These calculated values have been blurred a little, so none is exact

formula  space group  case  method  remark  result
monoclinic ZrO2  -  complex of a Mg atom occupying a Zr site and a Ti_Zr substitution  approximate HSE06  the host may rearrange around Mg_Zr–Ti_Zr(+2); the host may rearrange around Mg_Zr(+1)  fixed-charge binding energy for Mg_Zr(+1) + Ti_Zr(+1) → Mg_Zr–Ti_Zr(+2) -0.2 eV
CaF2  Fm-3m  interstitial H in the first coordination shell of O occupying one F site  approximate HSE06  -  binding energy of the pair in charge state +1 0.61 eV